Surrogate-model predictions

{"compound": "film of Pm-3m ErMg(100) on Fd-3m LiZn(111)", "method": "ML-estimated r2SCAN+rVV10", "work of interfacial separation [J/m²]": 1.7}
{"compound": "film of Cmcm CrB(010) on Pm-3m TmIn₃(100)", "method": "ML-estimated r2SCAN+rVV10", "work of interfacial separation [J/m²]": 3.5}
{"compound": "Pm-3m PdCu3(110) on C2/c BiO2(100)", "method": "ML-estimated r2SCAN+rVV10", "remark": "this method failed a lab check: work of separation", "work of interfacial separation [J/m²]": 1.7}
{"compound": "film of Fm-3m AcH₂(111) on P6₃/mmc Tl(10-10)", "method": "ML-estimated r2SCAN+rVV10", "work of interfacial separation [J/m²]": 0.9}
{"compound": "W(110)/NaTaO₃(001) (orthorhombic perovskite type) stack", "method": "ML-estimated r2SCAN+rVV10", "remark": "this method failed a lab check: a work of adhesion's change between two substrates", "work of separation (WoS) [J/m²]": 1.8}
{"compound": "Ru(0001)/MgSiN₂(100) (β-NaFeO2 type) stack", "method": "ML-estimated r2SCAN+rVV10", "remark": "this method failed its lab check", "work of separation (WoS) [J/m²]": 2.6}
{"compound": "film of Cmcm TiSi₂(010) on P4₁32 Ta₃Al₂C(100)", "method": "ML-estimated r2SCAN+rVV10", "work of interfacial separation [J/m²]": 4}
{"compound": "film of I4/mmm Pt₂Si(101) on Pm-3m SrTiO₃(110)", "method": "ML-estimated r2SCAN+rVV10", "remark": "this method failed a lab check: work of separation", "work of interfacial separation [J/m²]": 1}
{"compound": "Fd-3m LuRh2(111) on Pm-3m PdCu3(110)", "method": "ML-estimated r2SCAN+rVV10", "work of interfacial separation [J/m²]": 3.6}
{"compound": "film of P-3m1 Sc₂C(10-10) on P-3m1 Co₂AlSi₂(0001)", "method": "ML-estimated r2SCAN+rVV10", "work of interfacial separation [J/m²]": 3}
{"compound": "film of I4/mcm W₂B(101) on Fd-3m Bi₂Ru₂O₇(111)", "method": "ML-estimated r2SCAN+rVV10", "work of interfacial separation [J/m²]": 3.7}
{"compound": "film of Fd-3m LaPt₂(110) on P-4m2 InGaP₂(112) [zincblende (110)]", "method": "ML-estimated r2SCAN+rVV10", "remark": "this method failed a lab check: work of separation", "work of interfacial separation [J/m²]": 2.2}
{"compound": "film of P-3m1 SiTe₂(0001) on Cmcm TaB(111)", "method": "ML-estimated r2SCAN+rVV10", "work of interfacial separation [J/m²]": 1.8}
{"compound": "P63/m Ti3Se4(10-10) on Pmc21 InGaN2(010) [wurtzite (10-10)]", "method": "ML-estimated r2SCAN+rVV10", "remark": "this method failed a lab check: work of separation", "work of interfacial separation [J/m²]": 1.6}
{"compound": "film of Pm-3m LaPd₃(110) on F-43m LuNiSb(110)", "method": "ML-estimated r2SCAN+rVV10", "remark": "this method failed a lab check: work of separation", "work of interfacial separation [J/m²]": 3}
{"compound": "film of P6₃/mmc Mg(10-10) on I4/m Nb₄N₅(100)", "method": "ML-estimated r2SCAN+rVV10", "work of interfacial separation [J/m²]": 2}
{"compound": "film of Cmcm TiSi₂(010) on Fm-3m TiC(100)", "method": "ML-estimated r2SCAN+rVV10", "work of interfacial separation [J/m²]": 2.9}
{"compound": "P6/mmm YGa2(10-11) on Cmcm Zr3AlN(001)", "method": "ML-estimated r2SCAN+rVV10", "work of interfacial separation [J/m²]": 2.4}
{"compound": "film of Imma BaAg₂(011) on R-3m AgScO₂(0001)", "method": "ML-estimated r2SCAN+rVV10", "remark": "this method failed a lab check: work of separation", "work of interfacial separation [J/m²]": 2.6}
{"compound": "Fm-3m Mg2Sn(110) on Fm-3m CaF2(110)", "method": "ML-estimated r2SCAN+rVV10", "work of interfacial separation [J/m²]": 0.7}
{"compound": "P-3m1 AgScSe2(10-10) on Pmn21 Cu2MgSiSe4(010)", "method": "ML-estimated r2SCAN+rVV10", "work of interfacial separation [J/m²]": 0.6}
{"compound": "film of Pm-3m BaSnO₃(110) on I-42d ZnSnP₂(110)", "method": "ML-estimated r2SCAN+rVV10", "work of interfacial separation [J/m²]": 1.4}
{"compound": "Ag(001)/PbO(001) (litharge type) stack", "method": "ML-estimated r2SCAN+rVV10", "remark": "this method failed a lab check: a work of adhesion's change between two substrates", "work of separation (WoS) [J/m²]": 0.7}
{"compound": "Pnnm CrB4(101) on Cmcm YGe3(010)", "method": "ML-estimated r2SCAN+rVV10", "work of interfacial separation [J/m²]": 3.1}